Machine-learning estimates, not calculations

SrGd2O4(001)/SrMoO4(101) stack by estimated r2SCAN+rVV10 => work of separation 0.97 J m⁻²
YTaO4(010)/Ge(110) stack by estimated r2SCAN+rVV10 => work of separation 0.44 J m⁻²
MoSi2(001)–Y(0001) interface by estimated r2SCAN+rVV10 (remark: this method has passed no lab check, and failed one on pairs that react) => work of separation 3.8 J m⁻²
PdSb2(100)/NaHoS2(0001) stack by estimated r2SCAN+rVV10 (remark: this method failed a lab check: work of separation) => work of separation 0.36 J m⁻²
TiB(001)/RbLuSe2(10-14) stack by estimated r2SCAN+rVV10 (remark: this method failed a lab check: work of separation) => work of separation 1.19 J m⁻²
MgCu2(100)/Nb3Se4(11-20) stack by estimated r2SCAN+rVV10 => work of separation 1.16 J m⁻²
ThRh3(110)/V2GaC(10-10) stack by estimated r2SCAN+rVV10 => work of separation 3.12 J m⁻²
Fd-3m LaPt2(100) on Pm-3m TbMg(110) by estimated r2SCAN+rVV10 => work of separation 2.57 J m⁻²
I-42d SiO2(110) on P-3m1 MgI2(0001) by estimated r2SCAN+rVV10 => work of separation 0.22 J m⁻²
LaZn(111)/monoclinic ZrO2(110) stack by estimated r2SCAN+rVV10 (remark: this method failed a lab check: work of separation) => work of separation 1.55 J m⁻²
I4/mcm TlSe(100) on Ibam Ba2ZnSb2(110) by estimated r2SCAN+rVV10 => work of separation 0.9 J m⁻²
Ru(10-10)/SrNb4O6(001) stack by estimated r2SCAN+rVV10 => work of separation 2.54 J m⁻²
Th(111)/Th2N2Te(101) stack by estimated r2SCAN+rVV10 (remark: this method failed a lab check: work of separation) => work of separation 1.45 J m⁻²
P4/nmm Ta2Se(001) on Fm-3m PbSe(110) by estimated r2SCAN+rVV10 (remark: this method failed a lab check: work of separation) => work of separation 0.47 J m⁻²
YCu5(11-21)/InPS4(100) stack by estimated r2SCAN+rVV10 (remark: this method failed a lab check: work of separation) => work of separation 1.68 J m⁻²
SrMoO4(001)/CdCN2(01-12) stack by estimated r2SCAN+rVV10 => work of separation 0.57 J m⁻²
CoGe(001)/BiOF(001) stack by estimated r2SCAN+rVV10 (remark: this method failed a lab check: work of separation) => work of separation 1 J m⁻²
Pt2Si(100)/Fe3Al2Si4(010) stack by estimated r2SCAN+rVV10 => work of separation 3.42 J m⁻²
MoSi2(001)/NiSi2(111) stack by estimated r2SCAN+rVV10 => work of separation 2.47 J m⁻²
Cu(110)/Rb2Se(110) stack by estimated r2SCAN+rVV10 (remark: this method failed a lab check: work of separation) => work of separation 0.81 J m⁻²
Pd5B2(100)/Ta3S2(010) stack by estimated r2SCAN+rVV10 => work of separation 1.22 J m⁻²
SrNb4O6(001)/Zr(0001) stack by estimated r2SCAN+rVV10 => work of separation 2.28 J m⁻²
FePt(100)/Ti3Al(10-10) stack by estimated r2SCAN+rVV10 => work of separation 5 J m⁻²
Al(111)/cubic CuI(110) stack by estimated r2SCAN+rVV10 (remark: this method failed a lab check: work of separation) => work of separation 0.7 J m⁻²
MgTe2(100)/BaNiO3(11-20) stack by estimated r2SCAN+rVV10 => work of separation 0.91 J m⁻²
LaOBr(001)/Ba3TiS5(001) stack by estimated r2SCAN+rVV10 => work of separation 0.48 J m⁻²
Ccce AuSn4(010) on Pnma NiGe(001) by estimated r2SCAN+rVV10 => work of separation 1.48 J m⁻²
CoSn2(101)/Al(111) stack by estimated r2SCAN+rVV10 => work of separation 1.49 J m⁻²
Cmcm CaTi2O4(010) on R-3m B6P(01-12) by estimated r2SCAN+rVV10 (remark: this method failed a lab check: work of separation) => work of separation 3.27 J m⁻²
Hf(10-10)/cubic CdS(110) stack by estimated r2SCAN+rVV10 (remark: this method failed a lab check: work of separation) => work of separation 2.44 J m⁻²
Ru(10-10)/cubic ZnS(100) stack by estimated r2SCAN+rVV10 (remark: this method failed a lab check: work of separation) => work of separation 2.46 J m⁻²
Mo2GaC(10-10)/NdSb(100) stack by estimated r2SCAN+rVV10 => work of separation 1.31 J m⁻²